Estimates, from a fitted model

# ML-estimated lattice thermal conductivity κ_L [W/(m K)]
Y0.85Fe4As11.7P0.3 is 3.3
La0.0364Sr0.8736Ru4In11.97 is 1.5
ErPdSe is 2.1
Si31V17 is 16
Eu0.96Fe3.99Ru0.01Sb11.94 is 1.7
AlCdCuSe3 is 2.7
B2Ir0.4Pd0.6 is 17
tetragonal EuPd2Si1.97Ge0.03 (I4/mmm, #139) is 5.1
Bi4S7Sn is 1.0
ErGeSe is 4.5
Mg5.37Ni3.63S8 is 4.4
R3m MgZnTe2 is 7.3
hexagonal AsAu0.66CaCu0.34 (P63/mmc, #194) is 1.5
CoSiTa is 20
trigonal GdMg2Sb2 (P-3m1, #164) is 4.2
As3GeSbSe7 is 0.64